A fitted model's guesses for materials that may not exist (not calculations):

ML-r2SCAN run on orthorhombic hafnium boride Hf3B4 (Immm, #71) finished: plasma energy in r2SCAN = 4.54 eV
ML-r2SCAN+rVV10 run on amorphous Ga–Ta–O–N (32.8 at.% Ga, 9.3 at.% Ta, 29 at.% O and 29 at.% N) (remark: a learned potential made the glass) finished: Young's modulus = 128 GPa
ML-r2SCAN run on Ni5Si3 (Pbam) finished: bulk modulus = 210 GPa
ML-r2SCAN run on monoclinic Hf3Nb3Fe3Co2Ge6Sb6 (Pm, #6) finished: bulk modulus = 116 GPa